Surrogate-model predictions

Calculations on interstitial Cr diffusion in In2O3 (Ia-3) (bixbyite, charge +1) with ML-estimated r2SCAN yield a migration barrier of 0.95 eV. With ML-predicted r2SCAN, we obtain for Cr migration by the interstitial mechanism in SiGe (F-43m) (ordered zinc-blende, charge 0) a migration barrier of 0.78 eV. Calculations on Co interstitial carrying total charge 0 in Ge (Fd-3m) (diamond-cubic) with surrogate r2SCAN yield a kinetic barrier to long-range diffusion of 0.18 eV. With ML-estimated r2SCAN, we obtain for C(As) diffusing via V(As) [0] in AlAs (F-43m) (zinc-blende) a migration barrier of 2.54 eV. Calculations on vacancy-mediated Li_N (V_N partner) in ZrN (rock-salt) with ML-predicted r2SCAN yield a hopping barrier for long-range diffusion of 3.37 eV. With ML-predicted r2SCAN, we obtain for Te on the O site paired with a O vacancy in charge state 0 in HfO2 (monoclinic) a diffusion barrier of 3.31 eV. With ML-r2SCAN, we obtain for W_i in the +1 charge state in Y3Al5O12 (Ia-3d) (garnet) a migration barrier of 1.25 eV. Calculations on C_P bound to a nearest-neighbour P vacancy with charge -2 in zinc-blende GaP with surrogate r2SCAN yield a migration barrier of 2.79 eV.